| Crystal | Method | Remark | Static dielectric constant |
|---|---|---|---|
| a-B0.186C0.661N0.153:H (41 at.% H, 2.918 g/cm3) | ML-DFT (r2SCAN) | a learned potential made the glass | 7.47 |